ML-DFT (r2SCAN) predicts that Cu$_2$ScAlSeS$_3$ (space group P1) has a hole mass of 1.87 m_e. ML-DFT (r2SCAN) gives Mg$_3$Cd$_2$SO$_8$ (space group C2) a hole mass of 3.5 m_e. an ML model of a calculation of effective masses (r2SCAN on HSE06's structure, without spin-orbit coupling) predicts that zirconium(IV) nitride (space group Pnma) has a mean hole mass of 0.87 mₑ. ML-r2SCAN+rVV10 predicts that C$_8$H$_{12}$N$_8$O$_5$ (space group P$\bar{1}$) has a hole mass of 9.7 m_e. ML-DFT (r2SCAN) predicts that Tl2TaF7 (space group C2/c) has a hole mass of 3.10 m_e. ML-r2SCAN+rVV10 predicts that Cs2La3H5F6 (space group Cmmm) has a hole mass of 1.48 m_e. ML-DFT (r2SCAN) predicts that Cs$_{16}$GeBi$_7$PbAu$_7$ (space group Cmcm) has a hole mass of 2.39 m_e. ML-DFT (r2SCAN) predicts that Sc₃ZnAlS₇ (space group P6₃, no. 173) has a hole mass of 1.03 m_e. ML-HSE06 with spin-orbit coupling where it matters, averaged at 300 K, over all directions predicts that Ag$_2$HgSiTe$_4$ (space group I$\bar{4}$) (carriers: holes) has a mean hole mass in HSE06 of 0.46 mₑ. ML-r2SCAN+rVV10 predicts that CuSe6F2 (space group P-1) has a hole mass of 2.13 m_e. ML-r2SCAN+U+rVV10 predicts that Rb$_2$VHBr$_5$ (space group Imm2) has a hole mass of 6.1 m_e. ML-r2SCAN+rVV10 predicts that LiNa2Br3 (space group Cc) has a hole mass of 3.3 m_e.